a strontium pyrovanadate(0 0 1) slab (space group P2_1/c) was studied in ML-r²SCAN, where its predicted surface electronic gap equals 3.5 eV. an AsBr6F5PdSn(0 0 1) slab (space group Cc) was studied in ML-r²SCAN, where its predicted surface electronic gap equals 1.3 eV. an O6Si2Ti(1 1 -1) slab (space group C2/c) was studied in ML-r²SCAN, where its predicted surface electronic gap equals 3.4 eV. Within ML-r2SCAN+rVV10, a Cd2SeTe2Zn(0 1 0) slab (space group Cmc2_1) is found to have a predicted surface electronic gap of 1.3 eV. Within ML-r²SCAN, a C2H2N4O12(1 0 0) slab (space group P2_1/c) is found to have a predicted surface electronic gap of 4.2 eV. The (101) surface of Mg2TeSe (space group I-42d) was studied in ML-r2SCAN+rVV10, where its predicted surface electronic gap equals 2.5 eV. a F2O4TaV(1 1 0) slab (space group P-1) was studied in ML-r²SCAN, where its predicted surface electronic gap equals 2.2 eV. Within ML-r2SCAN+rVV10, the (221) surface of SrSnAsN (space group Cc) is found to have a predicted surface electronic gap of 0.7 eV.